Estimated by a model fitted to DFT

Formula, Functional, Remark, Ideal work of separation [J m⁻²]
cesium fluoride (100) (Fm-3m)/Cu2ZnSiTe4 (001) (I-42m) stack, ML-predicted r2SCAN+rVV10, -, 0.4
niobium triselenide (10-1) (P2_1/m)/rubidium iodide (100) (Fm-3m) stack, ML-predicted r2SCAN+rVV10, this method failed a lab check: work of separation, 0.22